{"compound": "Ni3ZnB", "space_group": "Pmma", "system": "(100) surface", "method": "ML-DFT (r2SCAN)", "r2SCAN Ead(COOH) [eV]": -1.6}
{"compound": "AlRu3", "space_group": "#187", "system": "(0001) slab", "method": "ML-DFT (r2SCAN)", "r²SCAN adsorption energy of H [eV]": -0.7}
{"compound": "NdTeP2", "space_group": "I-4m2", "system": "(103) surface", "method": "ML-RPBE", "DFT-RPBE adsorption energy E_ads of H [eV]": -0.1}
{"compound": "LaPd4Sn2", "space_group": "#136", "system": "(110) slab", "method": "ML-RPBE", "DFT-RPBE adsorption energy E_ads of O [eV]": -0.5}
{"compound": "CaIn2Se4", "space_group": "I-4", "system": "(110) surface", "method": "an ML model of the study of adsorption in HSE06 (starting from r2SCAN+rVV10's structures)", "CO adsorption energy (HSE06) [eV]": -0.3}
{"compound": "CeOGe", "space_group": "#147", "system": "(11-21) slab", "method": "ML-DFT (r2SCAN)", "r²SCAN adsorption energy of H [eV]": -0.3}
{"compound": "Sm4RhU3", "space_group": "Pmm2", "system": "(120) surface", "method": "ML-DFT (r2SCAN)", "r2SCAN Ead(COOH) [eV]": -2.9}
{"compound": "ErPtIn", "space_group": "#156", "system": "(01-12) slab", "method": "an ML model of the study of adsorption in HSE06 (starting from r2SCAN's structures)", "E_ads(H) from HSE06 [eV]": -0.5}
{"compound": "B2TiO5", "space_group": "#63", "system": "(011) slab", "method": "an ML model of the study of adsorption in HSE06 (starting from r2SCAN's structures)", "E_ads(O) from HSE06 [eV]": 3.2}
{"compound": "Al3TaN8", "space_group": "#160", "system": "(0001) slab", "method": "ML-RPBE", "OH adsorption energy (RPBE) [eV]": 0.2}
{"compound": "osmium", "space_group": "#194", "system": "(0001) slab", "method": "ML-RPBE", "OH adsorption energy (RPBE) [eV]": 0.1}
{"compound": "MoZn2", "space_group": "#10", "system": "(001) slab", "method": "ML-RPBE", "DFT-RPBE adsorption energy E_ads of O [eV]": 0.4}
{"compound": "MgB2C6", "space_group": "#162", "system": "(11-20) slab", "method": "ML-RPBE", "DFT-RPBE adsorption energy E_ads of S [eV]": -1.4}
{"compound": "ullmannite-type BiIrTe", "system": "(100) slab", "method": "an ML model of the study of adsorption in HSE06 (starting from r2SCAN+rVV10's structures)", "E_ads(H) from HSE06 [eV]": -0.6}
{"compound": "LaPd2Al", "space_group": "#225", "system": "(110) slab", "method": "an ML model of the study of adsorption in HSE06+D4 (starting from r2SCAN's structures)", "H* adsorption energy ΔE_ads (hybrid DFT, HSE06+D4) [eV]": -0.6}
{"compound": "Ti3NbGa2C2", "space_group": "P3m1", "system": "(0001) surface", "method": "an ML model of the study of adsorption in HSE06 (starting from r2SCAN's structures)", "E_ads(H) from HSE06 [eV]": -1.6}
{"compound": "Mn2Al10Co10Ir9Pt9", "space_group": "I4/m", "system": "(210) surface", "method": "ML-DFT (r2SCAN)", "r²SCAN adsorption energy of O [eV]": -0.6}
{"compound": "ErPt2Ga", "space_group": "#194", "system": "(10-12) slab", "method": "ML-DFT (r2SCAN)", "r²SCAN adsorption energy of H [eV]": -0.5}
{"compound": "Zr2HfIn3", "space_group": "#123", "system": "(001) slab", "method": "an ML model of the study of adsorption in HSE06 (starting from r2SCAN's structures)", "E_ads(O) from HSE06 [eV]": -2.2}
{"compound": "NaLi2Ni3Mg3", "space_group": "R-3c", "system": "(11-26) surface", "method": "ML-BEEF-vdW, on RPBE's structures", "adsorption energy ΔE_H calculated with the BEEF-vdW functional [eV]": -0.5}
{"compound": "GeIr2O5", "space_group": "#26", "system": "(010) slab", "method": "ML-RPBE", "DFT-RPBE adsorption energy E_ads of Cl [eV]": -0.5}
{"compound": "Rh2W3S12", "space_group": "#35", "system": "(100) slab", "method": "ML-RPBE", "DFT-RPBE adsorption energy E_ads of O [eV]": 2.0}
{"compound": "NaGd2CuS4", "space_group": "Cmcm", "system": "(001) surface", "method": "ML-DFT (r2SCAN)", "r2SCAN Ead(OH) [eV]": 0.1}
{"compound": "Zr4Ti3SnO16", "space_group": "#14", "system": "(211) slab", "method": "ML-RPBE", "CO adsorption energy (RPBE) [eV]": -0.6}